| formula | theory | remark | separation energy per unit area [J/m2] |
|---|---|---|---|
| MnCoTe4 bilayer | ML-r2SCAN+rVV10 | this method failed a lab check | 0.512 |
| Mg2Al2Se5 bilayer | ML-r2SCAN+rVV10 | this method failed a lab check | 0.239 |